Learned estimates of DFT results for real and hypothetical materials (not first-principles results)

RhPb2/GaSb(100) metal-semiconductor junction; ML-r2SCAN meta-GGA; specific interfacial energy 0.41 J/m2
V3Si/4H-SiC(000-1) metal-semiconductor junction; ML-r2SCAN meta-GGA; specific interfacial energy 1.97 J/m2
NbIr/β-Ga2O3(010) metal-semiconductor junction; ML-r2SCAN meta-GGA; specific interfacial energy 0.85 J/m2
Pt3Te4 on GaN(0001); ML-r2SCAN meta-GGA; specific interfacial energy 1.41 J/m2
ErSi on Ga2AsSb(001); ML-r2SCAN meta-GGA; specific interfacial energy -0.11 J/m2
HfB2/CdSe(0001) metal-semiconductor junction; ML-r2SCAN meta-GGA; specific interfacial energy 0.78 J/m2
PdCu3 on AlP(001); ML-r2SCAN meta-GGA; specific interfacial energy 0.72 J/m2
VSn2 on CdZnTe2(110); ML-r2SCAN meta-GGA; specific interfacial energy 0.69 J/m2
YPd3 on ZnSe(001); ML-r2SCAN meta-GGA; specific interfacial energy 0.02 J/m2
EuSi2/H-terminated diamond(100) metal-semiconductor junction; ML-r2SCAN meta-GGA; specific interfacial energy 1.18 J/m2
Sc5Pb3/AlGaAs2(110) metal-semiconductor junction; ML-r2SCAN meta-GGA; specific interfacial energy -0.68 J/m2
ReSi/c-BN(110) metal-semiconductor junction; ML-r2SCAN meta-GGA; specific interfacial energy 3.94 J/m2
NbB/GaAs(110) metal-semiconductor junction; ML-r2SCAN meta-GGA; specific interfacial energy 1.52 J/m2
YC2/O-terminated diamond(110) metal-semiconductor junction; ML-r2SCAN meta-GGA; specific interfacial energy -1.82 J/m2
ZrN on InAs(001); ML-r2SCAN meta-GGA; specific interfacial energy 1.33 J/m2
Mg2Au/CdTe(001) metal-semiconductor junction; ML-r2SCAN meta-GGA; specific interfacial energy 0.11 J/m2
Sc2Pt/InAs(110) metal-semiconductor junction; ML-r2SCAN meta-GGA; specific interfacial energy -0.61 J/m2
ZrCu5/ZnO(0001) metal-semiconductor junction; ML-r2SCAN meta-GGA; specific interfacial energy -1.33 J/m2
IrSi/ZnS(001) metal-semiconductor junction; ML-r2SCAN meta-GGA; specific interfacial energy 1.75 J/m2
Cu2Sb/GaN(000-1) metal-semiconductor junction; ML-r2SCAN meta-GGA; specific interfacial energy 1.37 J/m2
TaRh3/InAlAs2(001) metal-semiconductor junction; ML-r2SCAN meta-GGA; specific interfacial energy 0.74 J/m2
Nb3Ir/GaSb(110) metal-semiconductor junction; ML-r2SCAN meta-GGA; specific interfacial energy 0.90 J/m2
CaGe/CdTe(001) metal-semiconductor junction; ML-r2SCAN meta-GGA; specific interfacial energy -0.88 J/m2
FeGe/InAs(110) metal-semiconductor junction; ML-r2SCAN meta-GGA; specific interfacial energy 1.44 J/m2